Learned estimates of DFT results (not first-principles results)

crystal; space group; functional; estimated band gap [eV]
triclinic C₁₁H₉BrF₂O₂; #2; ML-DFT-HSE06; 4.2
cubic Cs₂CuBiBr₆; #225; ML-HSEsol; 1.6
tetragonal K₄IrO₄; #87; ML-GW (G₀W₀@r²SCAN); 3.1
tetragonal KSr₁₁Ru₄H₂₄O₃F; #83; ML-DFT-HSE06; 3.8
Ca5V4O15; P1; ML-DD-r²SCANH with spin-orbit coupling; 5.0
monoclinic Sn₇CN₈; #8; ML-GW (G₀W₀@r²SCAN); 1.3
monoclinic LiBiHf₂(BO₃)₄; #14; ML-DFT-HSE06; 5.5
orthorhombic Ca₃EuMg₂Sb₄; #36; ML-GW (G₀W₀@r²SCAN); 0.7